Neural-network predictions for materials that may not exist (not simulated directly)

| compound | symmetry | system | method | remark | result |
|---|---|---|---|---|---|
| MgMoO4 (magnesium molybdate) | C2/m | V_O, growth conditions most conducive to defect formation | ML-r²SCAN with HSE06 band edges | further charges may be stable | defect formation energy E^f for a mid-gap Fermi level 1.2 eV |
| AgCuZnSiTe4 | I-4 | Sr on Ag's site, in the growth that favours it most | ML-r²SCAN+rVV10 with HSE06 band edges | further charges may be stable | defect formation energy E^f for a mid-gap Fermi level 2.3 eV |
| Ba3Sn2 | P43212 | Nd on Sn's site, in the growth that favours it most | ML-r²SCAN with HSE06 band edges | further charges may be stable | defect formation energy E^f for a mid-gap Fermi level 1.8 eV |
| BaSO4 (barium sulphate) | Pnma | C_O, growth conditions most conducive to defect formation | ML-r²SCAN with HSE06 band edges | further charges may be stable | defect formation energy E^f for a mid-gap Fermi level 5.0 eV |
| RuSe2 (ruthenium diselenide) | C2/c | H_i | an ML model of the study of a defect (r²SCAN+rVV10, against HSE06's band edges) | further charges may be stable | mid-gap defect formation energy in the most favourable chemical-potential limit 1.3 eV |
| B2S3 (boron trisulfide) | I213 | V_B, growth conditions most conducive to defect formation | ML-r²SCAN with HSE06 band edges | further charges may be stable | defect formation energy E^f for a mid-gap Fermi level 1.4 eV |
| PrSeI | Pmmn | H_i | an ML model of the study of a defect (r²SCAN+rVV10, against HSE06's band edges) | further charges may be stable | mid-gap defect formation energy in the most favourable chemical-potential limit 1.7 eV |
| lanthanum molybdenum oxide (La6MoO12) | R-3 | Nd_La, growth conditions most conducive to defect formation | ML-r²SCAN with HSE06 band edges | further charges may be stable | defect formation energy E^f for a mid-gap Fermi level 0.1 eV |
| GaAl7O12 | R-3 | Mn on Ga's site | an ML model of the study of a defect (r²SCAN, against HSE06's band edges) | further charges may be stable | mid-gap defect formation energy in the most favourable chemical-potential limit 0.3 eV |
| Ce(TeO3)2 | P21/c | V_O, growth conditions most conducive to defect formation | ML-r²SCAN with HSE06 band edges | further charges may be stable | defect formation energy E^f for a mid-gap Fermi level 1.0 eV |
| ordered In2Se2.5S0.5 | Imm2 | V_S, growth conditions most conducive to defect formation | ML-r²SCAN+rVV10 with HSE06 band edges | further charges may be stable | defect formation energy E^f for a mid-gap Fermi level 0.1 eV |
| InP (indium monophosphide) | F-43m | Li_In | an ML model of the study of a defect (r²SCAN, against HSE06's band edges) | further charges may be stable | mid-gap defect formation energy in the most favourable chemical-potential limit 1.8 eV |
| aluminum cadmium indium antimonide (Al10Cd3InSb17) | C2/c | Al_In, growth conditions most conducive to defect formation | ML-r²SCAN+rVV10 with HSE06 band edges | further charges may be stable | defect formation energy E^f for a mid-gap Fermi level 0.0 eV |
| BaBiO3 (barium bismuth oxide) | P21/c | Mg_i, growth conditions most conducive to defect formation | ML-r²SCAN with HSE06 band edges | further charges may be stable | defect formation energy E^f for a mid-gap Fermi level 2.8 eV |
| CsCa3GdAl12C2O27 | C2/c | Gd_i, growth conditions most conducive to defect formation | ML-r²SCAN with HSE06 band edges | further charges may be stable | defect formation energy E^f for a mid-gap Fermi level 4.5 eV |
| Cu2HgGeS4 | I-42m | Au on Hg's site, in the growth that favours it most | ML-r²SCAN with HSE06 band edges | further charges may be stable | defect formation energy E^f for a mid-gap Fermi level 0.5 eV |
| BiTaO4 | Pnna | P on O's site | an ML model of the study of a defect (r²SCAN, against HSE06's band edges) | further charges may be stable | mid-gap defect formation energy in the most favourable chemical-potential limit 3.7 eV |
| Ba3SrSnO6 | R-3c | Sr vacancy, in the growth that favours it most | ML-r²SCAN with HSE06 band edges | further charges may be stable | defect formation energy E^f for a mid-gap Fermi level 0.6 eV |
| Ba3In2WO9 | C2/c | O vacancy | an ML model of the study of a defect (r²SCAN, against HSE06's band edges) | further charges may be stable | mid-gap defect formation energy in the most favourable chemical-potential limit 0.0 eV |
| Rb2Co2PdS4 | C2/m | S on Rb's site, in the growth that favours it most | ML-r²SCAN+rVV10 with HSE06 band edges | further charges may be stable | defect formation energy E^f for a mid-gap Fermi level 1.6 eV |
| Ag3InGa2Se6 | I-4 | Si on Ga's site | an ML model of the study of a defect (r²SCAN+rVV10, against HSE06's band edges) | further charges may be stable | mid-gap defect formation energy in the most favourable chemical-potential limit 0.3 eV |
| AcBr3 | R-3c | Se on Br's site, in the growth that favours it most | ML-r²SCAN with HSE06 band edges | further charges may be stable | defect formation energy E^f for a mid-gap Fermi level 1.0 eV |
| ordered Mg0.5Zn0.5Se | P3m1 | Li_i, growth conditions most conducive to defect formation | ML-r²SCAN+rVV10 with HSE06 band edges | further charges may be stable | defect formation energy E^f for a mid-gap Fermi level 0.0 eV |
| DyHoErYO6 | Cc | Ho vacancy, in the growth that favours it most | ML-r²SCAN with HSE06 band edges | further charges may be stable | defect formation energy E^f for a mid-gap Fermi level 1.1 eV |
| Cs3KRbReO6 | P21/c | Cs_Rb, growth conditions most conducive to defect formation | ML-r²SCAN with HSE06 band edges | further charges may be stable | defect formation energy E^f for a mid-gap Fermi level 0.0 eV |
| SiTeS | P21/c | Cr on Si's site | an ML model of the study of a defect (r²SCAN+rVV10, against HSE06's band edges) | further charges may be stable | mid-gap defect formation energy in the most favourable chemical-potential limit 1.6 eV |
| MgS | P63mc | interstitial S, in the growth that favours it most | ML-r²SCAN+rVV10 with HSE06 band edges | further charges may be stable | defect formation energy E^f for a mid-gap Fermi level 1.4 eV |
| CaCeS3 | Pnma | interstitial S, in the growth that favours it most | ML-r²SCAN with HSE06 band edges | further charges may be stable | defect formation energy E^f for a mid-gap Fermi level 1.2 eV |
| dysprosium magnesium beryllium sulfide (Dy2MgBe2S6) | Cc | Dy_i, growth conditions most conducive to defect formation | ML-r²SCAN+rVV10 with HSE06 band edges | further charges may be stable | defect formation energy E^f for a mid-gap Fermi level 1.6 eV |
| Hg2Be2AuAlTe6 | C2 | Ga_i | an ML model of the study of a defect (r²SCAN+rVV10, against HSE06's band edges) | further charges may be stable | mid-gap defect formation energy in the most favourable chemical-potential limit 2.3 eV |
| ordered Cd0.5Hg0.5Si0.25Ge0.75As2 | C2 | Cr_Si | an ML model of the study of a defect (r²SCAN, against HSE06's band edges) | further charges may be stable | mid-gap defect formation energy in the most favourable chemical-potential limit 1.3 eV |
| lead titanium oxide (Pb2Ti3O8) | C2/m | N_O | an ML model of the study of a defect (r²SCAN+rVV10, against HSE06's band edges) | further charges may be stable | mid-gap defect formation energy in the most favourable chemical-potential limit 1.8 eV |